Surrogate-model predictions for materials that may not exist.

With ML-r2SCAN, we obtain for the (010) surface of CrGe2 in Fddd a WF of 4.45 eV. Calculations on Pm replacing Sr in Sr5Ge2N6 in C2/m, No. 12 (in the growth environment that most promotes this defect) with ML-r2SCAN with HSE06 band edges (remark: further charges may be stable) yield a formation energy with the Fermi level at midgap of 0.11 eV. Calculations on Ir(001) on NaCl(001) (rock salt structure) with ML-r2SCAN+rVV10 with HSE06 band edges yield an electron Schottky barrier of 3.17 eV. Calculations on Na3TaTe4 in P-43m with ML-r2SCAN+rVV10 yield a B_0 of 12.2 GPa. Calculations on ordered GaSb0.75P0.25 in P-43m, No. 215 with ML-r2SCAN+rVV10 yield an effective mass of holes of 0.275 m₀. With ML-HSE06, we obtain for Mg3Cd6Te10WSe in P2_1, No. 4 an estimated band gap of 0.91 eV. Calculations on the (110) surface of NbOF3 in P-1, No. 2 (from the bulk band edges) with ML-r2SCAN+rVV10 yield an IP of 9.95 eV. With ML-r2SCAN with HSE06 band edges, we obtain for Nb2Se3 on GaAs(001) (remark: this method failed a lab check) an electron Schottky barrier of 0.84 eV. Calculations on Ir (001) on MgSiN2 (100) with ML-r2SCAN+rVV10 with HSE06 band edges yield an electron Schottky barrier of 3.47 eV. With ML-HSE06, we obtain for Sr3ZnIrO6 in C2/c, No. 15 a high-frequency dielectric constant ε_∞ of 4.36. Calculations on a neutral vacant N site in CsB4C2N3 in Amm2, No. 38 (nitrogen-rich environment) with ML-r2SCAN yield a ΔE_f of 7.27 eV. With ML-HSE06 + spin-orbit coupling, we obtain for the Si0.5Ge0.5/Si0.78125Ge0.21875 interface on Si(110) (remark: this method failed a lab check) a valence-band edge of Si0.5Ge0.5 above that of Si0.78125Ge0.21875 of 0.30 eV.